crystal	space group	system	functional	remark	result
Zr3Ni4	Im-3m, cubic	-	ML-r²SCAN	-	plasma frequency ω_p 2.92 eV
film of TcY on a-HfO2	-	-	ML-r²SCAN	a learned potential made the glass; this method failed a lab check	Φ_m,eff 3.31 eV
Hf24Zr7OsO64	Cm	-	ML-r²SCAN	-	enthalpy of formation -3.66 eV/atom
GaSb/Al0.625Ga0.375As0.125Sb0.875 on InP(001)	-	-	ML-HSE06 + spin-orbit coupling	this method failed a lab check	barrier height for holes going from GaSb to Al0.625Ga0.375As0.125Sb0.875 0.38 eV
SrCaGe2O7	Pnma, orthorhombic	-	ML-r²SCAN	-	total (electronic + ionic) dielectric constant 9.7
monolayer MoTe2 on HfTe2	-	-	ML-r2SCAN+rVV10 with HSE06 band edges	this method failed a lab check	electron injection barrier 1.10 eV
YScO3(110)/ZnGeN2(100)	-	-	ML-r2SCAN+rVV10 with HSE06 band edges	-	barrier height for holes going from YScO3 to ZnGeN2 -1.49 eV
SnWO5	P21, monoclinic	-	ML-r2SCAN+rVV10	-	estimated bandgap energy 2.54 eV
film of crystalline Zr3Hf on a-ZrO2	-	-	ML-r²SCAN	a learned potential made the glass	W_sep (unrelaxed) 4.42 J/m2
LaYSi3Pd7	Fmmm, orthorhombic	-	ML-r²SCAN	-	estimated bandgap energy 0.00 eV
NiGa/CdS(0001) interface	-	-	ML-r²SCAN	-	interface energy E_int 0.79 J/m2
Na2Ca3Hf3O10	C2/c, monoclinic	-	ML-HSE	-	ion-clamped dielectric constant 3.27
Cd(0001) on Sr-ended SrZrO3(010) (orthorhombic perovskite structure)	-	-	ML-r2SCAN+rVV10 with HSE06 band edges	-	electron injection barrier 2.11 eV
Mo2N on 4H-SiC(0001)	-	-	ML-r2SCAN with HSE06 band edges	this method failed a lab check	electron injection barrier 1.46 eV
Al7BN8	Cm	interstitial H	an ML model of the study of a defect (r2SCAN, against HSE06's band edges)	further charges may be stable	E_form (mid-gap Fermi level, growth conditions favoring the defect) 1.27 eV
PdIn/β-Ga2O3(-201) interface	-	-	ML-r²SCAN	-	interface energy E_int 1.25 J/m2